Estimated by a model fitted to DFT

Formula & Functional & Remark & Ideal work of separation [J/m^2] \\
\hline
Fm-3m Pt(111) on Fm-3m MgS(100) & ML-r²SCAN+rVV10 & this method failed a lab check: work of separation & 1.39 \\
monoclinic Al$_2$O$_3$(100) covered by bcc W(110) & ML-r²SCAN+rVV10 & this method failed a lab check: work of separation & 0.93 \\
P63/mmc Dy(0001) on Pm-3m TaIr3(110) & ML-r²SCAN+rVV10 & - & 4.75 \\
tetragonal AlInP$_2$(100) [zincblende (110)] covered by α-Ge$_3$N$_4$(10$\bar{1}$0) & ML-r²SCAN+rVV10 & - & 2.33 \\
hcp Os(10$\bar{1}$0) covered by hexagonal Ru(0001) & ML-r²SCAN+rVV10 & - & 5.65 \\
trigonal CaMg$_2$Sb$_2$(0001) covered by tetragonal Ni$_3$P(110) & ML-r²SCAN+rVV10 & this method failed a lab check: work of separation & 1.55 \\
hexagonal WS$_2$(0001) covered by L12 NbIr$_3$(100) & ML-r²SCAN+rVV10 & this method failed a lab check: work of separation & 1.62 \\
cubic Laves phase PrPt$_2$(110) covered by fcc Au(110) & ML-r²SCAN+rVV10 & - & 2.87 \\